Machine-learning estimates, not calculations

According to surrogate DFT-HSE06, N on O's site next to Se on O's site in HfO2 [Pca21] (remark: shallow levels aren't counted) has a (-/3-) charge transition level above the VBM of 5.95 eV.
According to ML-DFT-HSE06, Br on O's site next to Cl on O's site in α-Al2O3 [R-3c] (remark: shallow levels aren't counted) has a (3+/2+) charge transition level above the VBM of 0.02 eV.
At the surrogate DFT-HSE06 level, the Cd(Ga)–Mo(Ga) complex in wurtzite GaN (remark: shallow levels aren't counted) shows a (+/0) charge transition level above the VBM of 2.01 eV.
At the ML-estimated DFT-HSE06 level, the F(C)–Te(C) complex in 4H-SiC [P6₃mc] (remark: shallow levels aren't counted) shows a (+/0) charge transition level above the VBM of 2.61 eV.